Throughout this document, values are a machine-learned model's estimates of what the named functional would produce, not calculations or measurements. Some random noise has been added.

Checked the surrogate r2SCAN dopant segregation energy (positive if the dopant prefers the semiconductor interior to every interface site) for an interface between PdGa5 (relaxed from COD 1522867) and Si(110) containing one S atom in place of a host Si atom (remark: an idealized interface) and got -2.13 eV.
For the Mg(0001)/CrB-type YSi(010) stack with a sheet density of 9.2e14 Ti atoms per cm² between the layers (remark: not checked against measurements), the work of separation (relaxed separated slabs minus the joined interface, per unit area, with the impurity on its preferred side) expected from surrogate r2SCAN is about 2.1 J/m2.
Turning to the Bi4V complex in silicon with the Sc_i defect attached (remark: all defects neutral), the surrogate HSE06 binding energy of the added interstitial amounts to 1.23 eV.
If surrogate HSE06 is used for the nearest-neighbour configuration of interstitial N and Ni on a host lattice site in Si (Fd-3m), the resulting pair stabilization energy (energy saved by combining two neutral defects into a neutral complex) is 1.6 eV.
Turning to the B interstitial directly beside the Mn_Al substitutional defect in α-Al2O3 (remark: all defects neutral), the surrogate HSE06 pairwise binding energy amounts to 3.6 eV.
